Estimated by a model fitted to DFT

1. monoclinic HfO2 (P21/c), Ca on Hf's site next to interstitial C: estimated HSE06 E_bind for Fermi level in the middle of the gap (> 0 is attractive) 2.73 eV
2. IGZO (InGaZnO4) (#10), Li_Zn-Lu_Ga, modeled as an ordered alloy: ML-HSE06 E_bind for neutral pair from neutral constituents (> 0 is attractive) 0.16 eV
3. rutile titania (#136), Vac_Ti-mediated Ca_Ti diffusion, -6 charge state: estimated r2SCAN migration barrier 1.9 eV
4. wurtzite aluminum nitride (#186), In_Al-Sn_Al: ML-estimated HSE06 (remark: shallow levels aren't counted) trap level Et − Ev (+1/-1) 4.44 eV